Output of a DFT surrogate for materials that may not exist:

We ran ML-r2SCAN+rVV10 with HSE06 band edges on Si3N4(10-10) (P31c) covered by NbAs(103) (I41md) (remark: this method failed a lab check) and found that its n-type Schottky barrier is 4.3 eV.

When ZnSiN2(010) (Pna21) covered by Au(111) (Fm-3m) is calculated with ML-r2SCAN+rVV10 with HSE06 band edges (remark: this method failed a lab check), the n-type Schottky barrier is 2.6 eV.

When SnWO4(010) (Pnna) covered by HoRh(110) (Pm-3m) is calculated with ML-r2SCAN+rVV10 with HSE06 band edges (remark: this method failed a lab check; 4f levels left out), the n-type Schottky barrier is 0.0 eV.

We ran ML-r2SCAN+rVV10 with HSE06 band edges on Li3Sb(111) (Fm-3m) covered by Ti3Al(0001) (P63/mmc) (remark: this method failed a lab check) and found that its n-type Schottky barrier is 0.2 eV.

We ran ML-r2SCAN+rVV10 with HSE06 band edges on DyNiSb(110) (F-43m) covered by Lu(10-11) (P63/mmc) (remark: this method failed a lab check; 4f levels left out) and found that its n-type Schottky barrier is 0.2 eV.

We ran ML-r2SCAN+rVV10 with HSE06 band edges on P63/mmc Ti2AlN(0001) on Fm-3m NaCl(100) (remark: this method failed a lab check) and found that its n-type Schottky barrier is 1.0 eV.

We ran ML-r2SCAN+rVV10 with HSE06 band edges on SiC2N4(111) (Pn-3m) covered by Bi(0001) (R-3m) (remark: this method failed a lab check) and found that its n-type Schottky barrier is 3.1 eV.

We ran ML-r2SCAN+rVV10 with HSE06 band edges on P213 CoSi(100) on R-3 ScCl3(0001) (remark: this method failed a lab check) and found that its n-type Schottky barrier is 0.8 eV.